This document contains no calculations or measurements, only machine-learned estimates of what each named method would give. Some random noise has been added.

[ML-HSE06] The binding energy (separated minus paired, all defects neutral) for Sn substituting for Si adjacent to the C interstitial in hafnon, HfSiO4 is 1.20 eV.
For the Si-on-O substitution paired with the Mn_i defect at nearest-neighbour distance in ZnO (P63mc), the complex binding energy (sum of the two neutral formation energies minus that of the neutral pair) at the ML-HSE06 level of theory is about 3.1 eV.
The ML-HSE06 prediction for the pair dissociation energy (energy needed to split the neutral pair into isolated neutral defects) of a single Sr atom replacing Mg as a nearest neighbour of interstitial Zr in MgO is 0.9 eV.
Entry for Bi substituting for O as a nearest neighbour of one O atom in an interstitial position in Sc2O3 (Ia-3): ML-HSE06 neutral-pair binding energy (positive when the pair is more stable than its separate neutral parts) = 3.42 eV.
At the ML-HSE06 level, the neutral-pair binding energy for the Ca_W substitutional defect and the N-on-Se substitution side by side in bulk 2H-WSe2 is about 0.6 eV.
What does ML-HSE06 give for the defect binding energy (pair and separate parts all uncharged, positive means bound) of a vacancy left by a missing In atom as a nearest neighbour of substitutional Sc on the Ga site in InGaZnO4 (P2/m)? about 0.1 eV.
